Surrogate-model predictions for real and hypothetical materials (not first-principles results):

When tetragonal CrGeMoO6 (P-421m) is calculated with ML-r2SCAN+U (remark: without LO-TO splitting), the maximum zone-center phonon frequency (no LO-TO splitting) is 829 1/cm.

When trigonal KCrMo2O8 (P-3m1) is calculated with ML-r2SCAN+U (remark: without LO-TO splitting), the maximum zone-center phonon frequency (no LO-TO splitting) is 1006 1/cm.

We ran ML-r2SCAN+U+rVV10 on monoclinic MgThV2O8 (Pc) (remark: without LO-TO splitting) and found that its maximum zone-center phonon frequency (no LO-TO splitting) is 934 1/cm.

When triclinic Li2IrS3 (P-1) is calculated with ML-r2SCAN (remark: without LO-TO splitting), the maximum zone-center phonon frequency (no LO-TO splitting) is 415 1/cm.

When Rb3Pa2PuO9 (P-3m1) is calculated with ML-r2SCAN (remark: without LO-TO splitting), the maximum zone-center phonon frequency (no LO-TO splitting) is 741 1/cm.

We ran ML-r2SCAN on orthorhombic MgTeO4 (Pnc2) (remark: without LO-TO splitting) and found that its maximum zone-center phonon frequency (no LO-TO splitting) is 802 1/cm.

We ran ML-r2SCAN on cubic Ca6HfO8 (Fm-3m) (remark: without LO-TO splitting) and found that its maximum zone-center phonon frequency (no LO-TO splitting) is 590 1/cm.

We ran ML-r2SCAN on monoclinic Cu2HfTeSeS (C2/m) (remark: without LO-TO splitting) and found that its maximum zone-center phonon frequency (no LO-TO splitting) is 320 1/cm.

We ran ML-r2SCAN on Y6Al2CN (Fm-3m) (remark: without LO-TO splitting) and found that its maximum zone-center phonon frequency (no LO-TO splitting) is 516 1/cm.

When tetragonal Sb2O(SO4)2 (P41212) is calculated with ML-r2SCAN (remark: without LO-TO splitting), the maximum zone-center phonon frequency (no LO-TO splitting) is 1207 1/cm.

When orthorhombic BaBeTh2N4 (Cmcm) is calculated with ML-r2SCAN (remark: without LO-TO splitting), the maximum zone-center phonon frequency (no LO-TO splitting) is 816 1/cm.

We ran ML-r2SCAN on trigonal Rb2SeO3 (P321) (remark: without LO-TO splitting) and found that its maximum zone-center phonon frequency (no LO-TO splitting) is 806 1/cm.

We ran ML-r2SCAN on tetragonal Zn2OF2 (I41/amd) (remark: without LO-TO splitting) and found that its maximum zone-center phonon frequency (no LO-TO splitting) is 589 1/cm.

When KYMgWO6 (P21) is calculated with ML-r2SCAN (remark: without LO-TO splitting), the maximum zone-center phonon frequency (no LO-TO splitting) is 853 1/cm.

We ran ML-r2SCAN on orthorhombic Ga2Ti2O7 (Imm2) (remark: without LO-TO splitting) and found that its maximum zone-center phonon frequency (no LO-TO splitting) is 850 1/cm.

We ran ML-r2SCAN on cubic Tl2NaRhF6 (Fm-3m) (remark: without LO-TO splitting) and found that its maximum zone-center phonon frequency (no LO-TO splitting) is 543 1/cm.

When orthorhombic FeCrIrO6 (Fmmm) is calculated with ML-r2SCAN+U (remark: without LO-TO splitting), the maximum zone-center phonon frequency (no LO-TO splitting) is 735 1/cm.

When trigonal In3Ni5Rh2O13 (P321) is calculated with ML-r2SCAN (remark: without LO-TO splitting), the maximum zone-center phonon frequency (no LO-TO splitting) is 634 1/cm.

We ran ML-r2SCAN on triclinic CuMg2(VO4)2 (P-1) (remark: without LO-TO splitting) and found that its maximum zone-center phonon frequency (no LO-TO splitting) is 920 1/cm.

We ran ML-r2SCAN on monoclinic Ca2(AlO3)Cl (P21/c) (remark: without LO-TO splitting) and found that its maximum zone-center phonon frequency (no LO-TO splitting) is 844 1/cm.

When orthorhombic barium aluminate (Ama2) is calculated with ML-r2SCAN0 (remark: without LO-TO splitting), the maximum zone-center phonon frequency (no LO-TO splitting) is 952 1/cm.

When monoclinic KNaAuBi (P21/m) is calculated with ML-r2SCAN+rVV10 (remark: without LO-TO splitting), the maximum zone-center phonon frequency (no LO-TO splitting) is 175 1/cm.

When tetragonal Ag4TeS5 (I4/m) is calculated with ML-r2SCAN (remark: without LO-TO splitting), the maximum zone-center phonon frequency (no LO-TO splitting) is 244 1/cm.

When Hg4Gd2Bi2Mg3NiTa4O24 (P-1) is calculated with ML-r2SCAN (remark: without LO-TO splitting), the maximum zone-center phonon frequency (no LO-TO splitting) is 791 1/cm.

We ran ML-r2SCAN+rVV10 on ScSe2 (R3m) (remark: without LO-TO splitting) and found that its maximum zone-center phonon frequency (no LO-TO splitting) is 275 1/cm.

When MgZrAs2O6 (P3m1) is calculated with ML-r2SCAN (remark: without LO-TO splitting), the maximum zone-center phonon frequency (no LO-TO splitting) is 831 1/cm.

When C12H18BBrN3P (P-1) is calculated with ML-r2SCAN+rVV10 (remark: without LO-TO splitting), the maximum zone-center phonon frequency (no LO-TO splitting) is 3215 1/cm.

We ran ML-r2SCAN on orthorhombic Y3BiS6 (Pnnm) (remark: without LO-TO splitting) and found that its maximum zone-center phonon frequency (no LO-TO splitting) is 355 1/cm.

When monoclinic Ta4Nb2In3O18 (Cm) is calculated with ML-r2SCAN+U (remark: without LO-TO splitting), the maximum zone-center phonon frequency (no LO-TO splitting) is 898 1/cm.

We ran ML-PBE0 on hexagonal scandium borate (P63mc) (remark: without LO-TO splitting) and found that its maximum zone-center phonon frequency (no LO-TO splitting) is 1308 1/cm.

We ran ML-r2SCANh on Ag18Bi5WSe18 (P1) (remark: without LO-TO splitting) and found that its maximum zone-center phonon frequency (no LO-TO splitting) is 228 1/cm.

We ran ML-r2SCAN+U on tetragonal BaLaCuRhO5 (P4mm) (remark: without LO-TO splitting) and found that its maximum zone-center phonon frequency (no LO-TO splitting) is 616 1/cm.